Output of a DFT surrogate for known or invented materials

Calculations on Al$_{7}$ZnCa$_{2}$ (No. 107) with ML-r2SCAN yield a lowest plasma frequency of 2.27 eV. Calculations on Ra$_{3}$Pt$_{4}$MnSr$_{2}$ (No. 115) with ML-r2SCAN yield a lowest plasma frequency of 1.66 eV. Calculations on Sn$_{4}$Ni$_{3}$Sc$_{4}$ (No. 146) with ML-r2SCAN yield a lowest plasma frequency of 2.10 eV. Calculations on InZn$_{3}$Ag$_{3}$ (No. 156) with ML-r2SCAN yield a lowest plasma frequency of 6.90 eV. Calculations on FeW$_{3}$V$_{4}$ (No. 123) with ML-r2SCAN yield a lowest plasma frequency of 4.15 eV. With ML-r2SCAN, we obtain for ZnPdBa$_{4}$ (No. 166) a lowest plasma frequency of 2.07 eV. With ML-r2SCAN, we obtain for RuMg$_{3}$Er$_{2}$ (No. 123) a lowest plasma frequency of 4.40 eV. Calculations on Cu$_{5}$RhY$_{6}$ (No. 65) with ML-r2SCAN yield a lowest plasma frequency of 4.14 eV. With ML-r2SCAN, we obtain for Zn$_{3}$Yb$_{2}$Ge (No. 8) a lowest plasma frequency of 2.23 eV. With ML-r2SCAN, we obtain for CuLi$_{3}$P$_{3}$ (No. 12) a lowest plasma frequency of 2.07 eV. With ML-r2SCAN, we obtain for PtCa$_{2}$Sb$_{5}$ (No. 55) a lowest plasma frequency of 3.18 eV. Calculations on Sn$_{2}$Ag$_{14}$Ti$_{4}$Mg (No. 1) with ML-r2SCAN yield a lowest plasma frequency of 1.98 eV. Calculations on RhPdSbAl (P4mm) with ML-r2SCAN yield a lowest plasma frequency of 4.64 eV. With ML-r2SCAN, we obtain for RuW$_{4}$Co$_{5}$ (No. 123) a lowest plasma frequency of 3.17 eV. Calculations on AgNiPt$_{14}$ (No. 65) with ML-r2SCAN yield a lowest plasma frequency of 5.05 eV. With ML-r2SCAN, we obtain for LaSrCu2GeSi (P3m1) a lowest plasma frequency of 1.00 eV.